ML estimates for possibly hypothetical materials (not calculations)

ML-HSE06 with spin–orbit coupling run on In0.75Al0.25P0.9375Sb0.0625/In0.6875Al0.3125As0.875Sb0.125 heterostructure grown on InP(110) (remark: this method failed a lab check) finished: electron barrier from the first layer into the second = -0.19 eV
ML-HSE06 with spin–orbit coupling run on Hg0.5Cd0.5S/Al0.6875Ga0.3125As0.625Sb0.375 on Ge(001) (remark: this method failed a lab check) finished: electron barrier from the first layer into the second = 1.29 eV
ML-HSE06 with spin–orbit coupling run on Al0.75Ga0.25As0.875Sb0.125/In0.4375Al0.5625As on InP(001) (remark: this method failed a lab check) finished: electron barrier from the first layer into the second = -0.16 eV
ML-HSE06 with spin–orbit coupling run on InGaP (In fraction 0.75)/GaAsSb (Sb fraction 0.4375) heterostructure grown on GaAs0.5P0.5(001) (remark: this method failed a lab check) finished: electron barrier from the first layer into the second = 0.12 eV
ML-HSE06 with spin–orbit coupling run on In0.1875Ga0.8125As/In0.125Al0.125Ga0.75P on Al0.125Ga0.875P(001) (remark: this method failed a lab check) finished: electron barrier from the first layer into the second = 0.22 eV
ML-HSE06 with spin–orbit coupling run on InAlP (In fraction 0.5625)/In0.4375Al0.0625Ga0.5As0.875Sb0.125 heterostructure grown on In0.5625Al0.4375P(001) (remark: this method failed a lab check) finished: electron barrier from the first layer into the second = -0.51 eV
ML-HSE06 with spin–orbit coupling run on InAsP (P fraction 0.75)/In0.75Ga0.25As0.25P0.75 heterostructure grown on In0.6875Ga0.3125As(001) (remark: this method failed a lab check) finished: electron barrier from the first layer into the second = 0.03 eV
ML-HSE06 with spin–orbit coupling run on InAsSb (Sb fraction 0.125)/MgS0.0625Se0.4375Te0.5 heterostructure grown on CdSe(110) (remark: this method failed a lab check) finished: electron barrier from the first layer into the second = 1.51 eV
ML-HSE06 with spin–orbit coupling run on AlGaN (Al fraction 0.1875)/In0.0625Al0.8125Ga0.125N heterostructure grown on GaN(10−10) (remark: this method failed a lab check) finished: electron barrier from the first layer into the second = 0.46 eV
ML-HSE06 with spin–orbit coupling run on Si0.15625Ge0.84375/Al0.625Ga0.375As0.8125Sb0.1875 on GaAs(001) (remark: this method failed a lab check) finished: electron barrier from the first layer into the second = 0.13 eV
ML-HSE06 with spin–orbit coupling run on InGaSb (In fraction 0.0625)/InP heterostructure grown on Al0.125Ga0.875Sb(001) (remark: this method failed a lab check) finished: electron barrier from the first layer into the second = -0.36 eV
ML-HSE06 with spin–orbit coupling run on HgMgTe (Hg fraction 0.125)/Hg0.375Cd0.625S0.25Te0.75 heterostructure grown on CdTe(001) (remark: this method failed a lab check) finished: electron barrier from the first layer into the second = -1.29 eV
ML-HSE06 with spin–orbit coupling run on Si0.0625Ge0.9375/Ge on Si0.93Ge0.07(110) (remark: this method failed a lab check) finished: electron barrier from the first layer into the second = -0.01 eV
ML-HSE06 with spin–orbit coupling run on GaAs0.25P0.75/AlAs on GaAs(001) (remark: this method failed a lab check) finished: electron barrier from the first layer into the second = -0.05 eV
ML-HSE06 with spin–orbit coupling run on ZnSe/ZnTe heterostructure grown on ZnSe(001) (remark: this method failed a lab check) finished: electron barrier from the first layer into the second = 0.58 eV
ML-HSE06 with spin–orbit coupling run on AlPSb (Sb fraction 0.25)/In0.625Ga0.375As0.9375P0.0625 heterostructure grown on InP(001) (remark: this method failed a lab check) finished: electron barrier from the first layer into the second = -0.41 eV
ML-HSE06 with spin–orbit coupling run on AlGaN (Al fraction 0.1875)/MgZnO (Mg fraction 0.375) heterostructure grown on GaN(10−10) (remark: this method failed a lab check) finished: electron barrier from the first layer into the second = -0.08 eV
ML-HSE06 with spin–orbit coupling run on GaAs/In0.125Al0.875As0.0625P0.9375 heterostructure grown on AlAs0.625P0.375(001) (remark: this method failed a lab check) finished: electron barrier from the first layer into the second = -0.25 eV
ML-HSE06 with spin–orbit coupling run on Al0.6875Ga0.3125As0.125P0.875/Al0.375Ga0.625As0.0625P0.9375 on GaAs(110) (remark: this method failed a lab check) finished: electron barrier from the first layer into the second = 0.10 eV
ML-HSE06 with spin–orbit coupling run on ZnCdSe (Zn fraction 0.5625)/ZnCdS (Zn fraction 0.0625) heterostructure grown on InP(001) (remark: this method failed a lab check) finished: electron barrier from the first layer into the second = -0.22 eV
ML-HSE06 with spin–orbit coupling run on In0.1875Al0.125Ga0.6875As/ZnS0.125Se0.8125Te0.0625 heterostructure grown on GaAs(001) (remark: this method failed a lab check) finished: electron barrier from the first layer into the second = 0.17 eV
ML-HSE06 with spin–orbit coupling run on AlGaSb (Al fraction 0.75)/In0.375Al0.625As0.5Sb0.5 heterostructure grown on InP(001) (remark: this method failed a lab check) finished: electron barrier from the first layer into the second = 0.01 eV
ML-HSE06 with spin–orbit coupling run on GaPSb (Sb fraction 0.6875)/AlGaAs (Al fraction 0.5) heterostructure grown on InP(110) (remark: this method failed a lab check) finished: electron barrier from the first layer into the second = -0.17 eV
ML-HSE06 with spin–orbit coupling run on InAlN (In fraction 0.3125)/InGaN (In fraction 0.25) heterostructure grown on GaN(10−10) (remark: this method failed a lab check) finished: electron barrier from the first layer into the second = -0.42 eV